A neutral missing Hf atom (v(Hf)) in tetragonal Hf4CuP (P4/mcc) (under hafnium-rich conditions) was studied in ML-DFT (r2SCAN), where its energy of formation equals 3.18 eV.
A (001)-oriented surface of monoclinic RbYSiS4 (P2_1/c) (from the bulk band edges) was studied in ML-r²SCAN+rVV10, where its IP equals 4.01 eV.
Within ML-r²SCAN with HSE06 band edges, Si (111) covered by MgGa2, with Mo segregated at the interface (remark: this method failed a lab check) is found to have an n-type barrier height of 0.51 eV.
Within ML-r²SCAN+rVV10, a-Si36.3Al6.4O7.4N49.8 (remark: a learned potential made the glass) is found to have a Young's modulus of elasticity of 237 GPa.
Within ML-r²SCAN+rVV10, cubic NaCl (100) with a hexagonal PbBr2 (0001) [4H polytype] overlayer (remark: this method failed a lab check) is found to have a work of separation of 0.17 J/m2.
Imma SiB3(110) on R-3m Tl2O(0001) was studied in ML-r²SCAN+rVV10 with HSE06 band edges, where its valence-band edge of SiB3 above that of Tl2O equals -0.09 eV.
amorphous Si19Se45Al36 was studied in ML-r²SCAN+rVV10 (remark: a learned potential made the glass), where its ρ equals 3.50 g/cm^3.
Within ML-DFT (r2SCAN), Mo in the Al matrix (T = 800 K) is found to have a free energy change per solute atom on segregation from the bulk to grain boundaries of -0.33 eV.
Within ML-r²SCAN+rVV10 with HSE06 band edges, orthorhombic YScO3 (001) covered by cubic Nb (110) (remark: this method failed a lab check) is found to have an n-type barrier height of 2.09 eV.
orthorhombic BaCu2Se2 (001) deposited on tetragonal CuGaS2 (110) was studied in ML-r²SCAN+rVV10 with HSE06 band edges, where its valence-band edge of BaCu2Se2 above that of CuGaS2 equals 0.39 eV.
Within ML-r²SCAN+rVV10, the VTe2–1L-TiS3 interface is found to have an unrelaxed W_sep of 0.31 J/m2.
Within an ML model of the study of adsorption in HSE06 (starting from r²SCAN's structures), the (100) surface of In4PdGa (F-43m) is found to have a DFT-HSE06 adsorption energy of atomic hydrogen of 0.23 eV.
Within ML-r²SCAN+rVV10, rhombohedral LiLaSe2 (R-3m) is found to have a directionally averaged lattice thermal conductivity κl at 300 K for a monoisotopic composition (Peierls–Boltzmann equation, r2SCAN) of 1.67 W/mK.
Within an ML model of the study of adsorption in HSE06+D4 (starting from r²SCAN's structures), the (11-2) surface of Ba3AlN3 (P21/c) is found to have an E_ads of CO (HSE06+D4) of -1.85 eV.
orthorhombic Ga4SeS5 (Imma) was studied in ML-DFT (r2SCAN), where its ion-clamped dielectric constant (r²SCAN) equals 7.95.
HoPtBi (F-43m) was studied in ML-DFT (r2SCAN), where its bulk modulus B0 equals 101 GPa.
Within ML-r²SCAN with HSE06's shift, amorphous Zr68La32 oxynitride with 31% N (remark: a learned potential made the glass; this method failed a lab check) is found to have an estimated E_Tauc of 3.35 eV.
Na5AgO3 (P3m1) was studied in ML-DFT (r2SCAN), where its estimated VBM–CBM gap equals 1.36 eV.
Within ML-DFT (PBEsol), the (11-1) surface of VOAs (P21/c) is found to have an IP of 4.87 eV.
Within ML-HSE06, on the structure from r²SCAN+U, tetragonal CaBeO2 (I-42d) is found to have an electronic part of the relative permittivity (εel) of 3.16.
Within ML-DFT (r2SCAN), tetragonal HfTi2AuC (P4/mmm) is found to have a plasma frequency of 2.85 eV.
The (110) surface of Ba5Bi2S2 (Ima2) was studied in ML-DFT (r2SCAN), where its surface formation energy equals 0.45 J/m2.
orthorhombic ScMn2SiN (Cmcm) was studied in ML-DFT (r2SCAN), where its formation energy from the elements equals -0.87 eV per atom.
Within ML-r²SCAN+rVV10, orthorhombic Sr2Sn2BiAsSe8 (Cmcm) is found to have a G-modulus of 20.6 GPa.
Within ML-DFT (r2SCAN), monoclinic Ca2Al5F19 (P2_1/m) is found to have a valence-band hole effective mass of 14.8 m_e.
Within ML-hybrid DFT (HSE06), rhombohedral MoCoPb(PO4)3 (R3c) is found to have an estimated VBM–CBM gap of 2.29 eV.
Within an ML model of the study of adsorption in HSE06 (starting from r²SCAN+rVV10's structures), the (110) surface of Y8ZnSb2 (Immm) is found to have a DFT-HSE06 adsorption energy of atomic hydrogen of -1.21 eV.
BaSiAs2 (I-42d) (temperature: 300) was studied in ML-r²SCAN+rVV10, where its directionally averaged lattice thermal conductivity κl at 300 K for a monoisotopic composition (Peierls–Boltzmann equation, r2SCAN) equals 1.59 W/mK.
the Td-MoTe2–1L-ZrS2 interface was studied in ML-r²SCAN+rVV10, where its unrelaxed W_sep equals 0.27 J/m2.
Within ML-hybrid DFT (HSE06), trigonal K2AgRhBr6 (P-3m1) is found to have an estimated VBM–CBM gap of 2.37 eV.
monoclinic Ag2Be2TeO6 (C2/m) (at 300 kelvin) was studied in ML-DFT (r2SCAN), where its κL (isotopically pure) equals 8.9 W/mK.
Within ML-r²SCAN+U, orthorhombic BiCu3O2 (Pna2_1) is found to have a formation energy from the elements of -0.57 eV per atom.